Within an ML model of a dielectric-dependent hybrid with spin–orbit coupling, the SrTi0.25Hf0.75O3/BaZrO3 heterojunction grown on Ba0.5Sr0.5Zr0.75Sn0.25O3(001) (remark: this method failed a lab check) is found to have an electron barrier from the first layer into the second of 0.44 eV.
Within an ML model of a dielectric-dependent hybrid with spin–orbit coupling, the β-Al0.75In0.5Ga0.75O3/β-Al0.25In0.25Ga1.5O3 heterojunction grown on β-Al0.5In0.25Ga1.25O3(010) (remark: this method failed a lab check) is found to have an electron barrier from the first layer into the second of 0.02 eV.
Within an ML model of a dielectric-dependent hybrid with spin–orbit coupling, the β-Ga1.25Al0.75O3/β-In1.75Al0.25O3 heterojunction grown on β-Al1.25Ga0.75O3(010) (remark: this method failed a lab check) is found to have an electron barrier from the first layer into the second of -2.00 eV.
Within an ML model of a dielectric-dependent hybrid with spin–orbit coupling, the SrGe0.25Zr0.75O3/Ba0.5Ca0.5Sn0.75Ge0.25O3 heterojunction grown on SrTiO3(001) (remark: this method failed a lab check) is found to have an electron barrier from the first layer into the second of -2.48 eV.
Within an ML model of a dielectric-dependent hybrid with spin–orbit coupling, BaHf0.75Ge0.25O3/PbTiO3 on SrSnO3(001) (remark: this method failed a lab check) is found to have an electron barrier from the first layer into the second of -2.29 eV.
Within an ML model of a dielectric-dependent hybrid with spin–orbit coupling, the CaHfO3/SrSnO3 heterojunction grown on NaNbO3(001) (remark: this method failed a lab check) is found to have an electron barrier from the first layer into the second of -2.39 eV.
the β-Ga1.25Al0.75O3/β-In0.25Al0.75GaO3 heterojunction grown on β-Al0.5Ga1.5O3(−201) was studied in an ML model of a dielectric-dependent hybrid with spin–orbit coupling (remark: this method failed a lab check), where its electron barrier from the first layer into the second equals -0.09 eV.
the β-In0.25Al0.75GaO3/β-Al1.5In0.25Ga0.25O3 heterojunction grown on β-Al0.25In0.25Ga1.5O3(010) was studied in an ML model of a dielectric-dependent hybrid with spin–orbit coupling (remark: this method failed a lab check), where its electron barrier from the first layer into the second equals 0.44 eV.
Within an ML model of a dielectric-dependent hybrid with spin–orbit coupling, the SrTiO3/Na0.5K0.5NbO3 heterojunction grown on PrScO3(001) (remark: this method failed a lab check) is found to have an electron barrier from the first layer into the second of -0.53 eV.
Within an ML model of a dielectric-dependent hybrid with spin–orbit coupling, the La0.5Bi0.5Ga0.25Sc0.75O3/Pb0.5Sr0.5HfO3 heterojunction grown on PbHfO3(001) (remark: this method failed a lab check) is found to have an electron barrier from the first layer into the second of 0.64 eV.
Within an ML model of a dielectric-dependent hybrid with spin–orbit coupling, β-Al1.5Ga0.5O3/β-Al0.75In0.5Ga0.75O3 on β-Ga2O3(010) (remark: this method failed a lab check) is found to have an electron barrier from the first layer into the second of -1.52 eV.
the β-In0.5Al1.5O3/β-In0.25Al0.75GaO3 heterojunction grown on β-Al0.25In0.25Ga1.5O3(010) was studied in an ML model of a dielectric-dependent hybrid with spin–orbit coupling (remark: this method failed a lab check), where its electron barrier from the first layer into the second equals -0.30 eV.
Within an ML model of a dielectric-dependent hybrid with spin–orbit coupling, the LaIn0.75Sc0.25O3/Ag0.5Na0.5TaO3 heterojunction grown on NdScO3(001) (remark: this method failed a lab check) is found to have an electron barrier from the first layer into the second of -1.79 eV.
Within an ML model of a dielectric-dependent hybrid with spin–orbit coupling, the β-Al0.5In0.25Ga1.25O3/β-Ga1.5Al0.5O3 heterojunction grown on β-AlIn0.5Ga0.5O3(−201) (remark: this method failed a lab check) is found to have an electron barrier from the first layer into the second of 0.01 eV.
the BaTi0.75Zr0.25O3/BaGe0.5Sn0.5O3 heterojunction grown on Sr0.5Ca0.5Hf0.25Sn0.75O3(001) was studied in an ML model of a dielectric-dependent hybrid with spin–orbit coupling (remark: this method failed a lab check), where its electron barrier from the first layer into the second equals -1.55 eV.
β-Al1.5Ga0.5O3/β-AlIn0.25Ga0.75O3 on β-In0.25Ga1.75O3(001) was studied in an ML model of a dielectric-dependent hybrid with spin–orbit coupling (remark: this method failed a lab check), where its electron barrier from the first layer into the second equals -0.67 eV.